# Estimates from a network trained on simulations for real and hypothetical materials

When Sc4NiPt3 (space group C2/c) is calculated with ML-r²SCAN, the shear modulus is 40 GPa.

When P4/mbm Hf3Si2 (100)/I-42d CuGaSe2 (110) is calculated with ML-r²SCAN+rVV10 with HSE06 band edges (remark: this method failed a lab check), the electron barrier is 0.4 eV.

We ran ML-HSE06 on the Ba2GeO3 (001) surface (space group P21/m) (from the bulk band edges) and found that its ionization potential is 3.3 eV.

We ran ML-r²SCAN on RhZn6 (space group Cmmm) and found that its plasma frequency is 5.6 eV.

When IrNi on amorphous ZrO2 is calculated with ML-r²SCAN (remark: a learned potential made the glass; this method failed a lab check), the effective work function is 4.6 eV.

When Sr3Be4Ga6Ge2O20 (space group R3) is calculated with ML-HSE06, the electronic permittivity is 3.0.

We ran ML-r²SCAN+rVV10 on 1L-SnS in contact with Ru (0001) and found that its unrelaxed work of separation is 2.3 J/m².

We ran ML-r²SCAN on Nb3V on an amorphous ZrO2 substrate (remark: a learned potential made the glass) and found that its unrelaxed work of separation is 3.5 J/m².